The (100) surface of Al(NO3)2F (P41) was studied in ML-r²SCAN+rVV10, where its surface energy γ equals 0.3 J/m².